# Values estimated by a neural network for possibly hypothetical materials

compound; space group; theory; remark; result
film of Fm-3m Al(111) on P6_3/mmc Pt2Si3(0001); -; ML-r²SCAN+rVV10; this method failed a lab check; work of separation 2.36 J/m²
Er2Tl3In3; #47; ML-HSE; 4f levels left out; estimated band gap 0.00 eV
amorphous SiO2/HfO2 with a mixed-oxide dipole layer (50% Be, 50% Lu); -; ML-r²SCAN; "a learned potential made the glass; this method failed a lab check; the HfO2 is largely crystalline"; threshold shift -0.130 V
Mn5Lu2S8; #119; ML-HSE; -; estimated band gap 2.85 eV